Provenance: each value below was estimated by a machine-learned model emulating the named method, and none was calculated or measured. Some random noise has been added.

Within the surrogate r²SCAN+rVV10 approximation, the work of separation after relaxation for Cu3Au(111)/CrB-type VB(101) with 0.42 ML of B between film and substrate (remark: this method has passed no lab check, and failed one on pairs that react) takes the value 3.1 J m⁻².
System: aluminium diboride-type YB2(10-11) coated with Be(0001), with 6.3 B atoms per square nanometre at the boundary (remark: this method has passed no lab check, and failed one on pairs that react); functional: surrogate r²SCAN+rVV10; relaxed separation work (lower of the values for leaving the impurity on the film or on the substrate): 2.2 J m⁻².
At the surrogate hybrid DFT (HSE06) level, the overall binding energy for a vacancy with two Be and two C on neighbouring lattice sites in diamond cubic silicon (remark: all defects neutral) is 4.0 eV.
The surrogate DFT (r2SCAN) data give the segregation energy (best interface site versus semiconductor bulk, negative values favour pile-up) for interstitial Ta at the buried interface of CaGe-covered Si(110) (remark: an idealized interface) as -1.1 eV.
The surrogate hybrid DFT (HSE06) functional places the binding energy (positive if they attract) (between neutral defects) for the carbon-fluorine pair ($\mathrm{C_{i}}$–$\mathrm{F_{i}}$) in 4H-CSi at 1.53 eV.
For the segregation energy per atom (most stable interface position minus a position inside the semiconductor) for Cr at an interstitial site at the boundary between Si(001) and a film of Hf3Ge2 (remark: an idealized interface), the surrogate DFT (r2SCAN) value is -2.12 eV.
With exchange and correlation described by surrogate hybrid DFT (HSE06), the Eb (positive means attraction) for neutral pair from neutral constituents for a F atom occupying an O lattice site paired with a Bi atom occupying an O lattice site (F_O–Bi_O) in alpha-aluminum(III) oxide is 3.6 eV.
